Rough figures, taken from calculations and perturbed at random

monoclinic HfO2, interstitial Cu with one Si atom in place of a host Hf atom as its nearest neighbour; approximate HSE06; pair binding energy at total charge 0: 1.47 eV
4H-SiC [P63mc], P_Si-S_C complex; approximate HSE06; reaction energy gain for P_Si(+1) + S_C(+1) → P_Si–S_C(+2): -0.14 eV